Approximate values: calculated results with some random noise added.

For I4mm Pb₂ZrTiO₆(110) [perovskite (100)] on top of P3̄m1 SrMg₂Sb₂(0001), the approximate r2SCAN+rVV10 with HSE06 band edges conduction band step from SrMg₂Sb₂ to Pb₂ZrTiO₆ is about -0.46 eV.
[approximate r2SCAN+rVV10 with HSE06 band edges] The conduction band step from RbCl to Ag₂MoO₄ for Fd3̄m Ag₂MoO₄(110) on top of Fm3̄m RbCl(110) is about -1.90 eV.
When Pmc21 AlInN2(110) [wurtzite (10-10)] on I4/m Ga2Te5(100) is treated with approximate r2SCAN+rVV10 with HSE06 band edges, the conduction band step from Ga₂Te₅ to AlInN₂ is about -0.89 eV.
Checked the approximate r2SCAN+rVV10 with HSE06 band edges conduction band step from SrF₂ to Ba₃As₂O₈ for R3̄m Ba₃As₂O₈(011̄2) on top of Fm3̄m SrF₂(110) and got 0.02 eV.
Approximate r2SCAN+rVV10 with HSE06 band edges puts the conduction band step from HfZrO₄ to BaSiO₃ for P2₁2₁2₁ BaSiO₃(001) on top of P1̄ HfZrO₄(110) [baddeleyite (110)] at 0.10 eV.
As for F4̄3m GaP(110) on top of Fm3̄m ThO₂(110), the conduction band step from ThO₂ to GaP with approximate r2SCAN+rVV10 with HSE06 band edges comes out at -1.01 eV.
Question: For Pm-3m BaSnO3(110) on P41212 SiO2(100), what is the conduction band step from SiO₂ to BaSnO₃ in approximate r2SCAN+rVV10 with HSE06 band edges? Answer: -3.2 eV.
With the approximate r2SCAN+rVV10 with HSE06 band edges functional, the conduction band step from Cs₂S to Cu₂CdSnS₄ for I4̄2m Cu₂CdSnS₄(001) on top of Pnma Cs₂S(001) works out to about -2.00 eV.
Evaluating the conduction band step from YTaO₄ to MoS₂ for P6₃/mmc MoS₂(0001) on top of P2/c YTaO₄(001) with approximate r2SCAN+rVV10 with HSE06 band edges gives -0.89 eV.
Estimated conduction band step from CaSnO₃ to HfO₂ for P42/nmc HfO2(001) on Pnma CaSnO3(010) (approximate r2SCAN+rVV10 with HSE06 band edges): about 2.51 eV.
For the conduction band step from LiNbO₂ to Li₂PdO₂ of Immm Li₂PdO₂(011) on top of P6₃/mmc LiNbO₂(0001), approximate r2SCAN+rVV10 with HSE06 band edges yields about -1.44 eV.
Note that the approximate r2SCAN+rVV10 with HSE06 band edges conduction band step from Ba₂CaWO₆ to CuInTe₂ for I4̄2d CuInTe₂(001) on top of I4/m Ba₂CaWO₆(110) is about 0.0 eV.
Result for P4₂/mnm GeO₂(110) on top of Cmc2₁ Ag₂GeS₃(010), approximate r2SCAN+rVV10 with HSE06 band edges level, conduction band step from Ag₂GeS₃ to GeO₂: about -0.31 eV.
